Crystal	Space group	Functional	Shear modulus [GPa]
orthorhombic Gd2PtO6	Pbcn, orthorhombic	ML-r²SCAN	51
monoclinic ThCo2Ge4	C2/m, monoclinic	ML-r²SCAN	66